A fitted model's guesses for materials that may not exist (not calculations).

RaTiO₃(10-12) in #194
functional: ML-DFT-r2SCAN
filled surface states above valence top: 0.25 eV